Task: estimate the ML-r2SCAN+rVV10 result for the Pt$_2$Si(101)–Al(001) interface (remark: this method failed a lab check).
Answer: work of separation 2.9 J/m²

Task: estimate the ML-r2SCAN+rVV10 result for the V$_2$C(111)–Li(110) interface (remark: this method failed a lab check).
Answer: work of separation 2.1 J/m²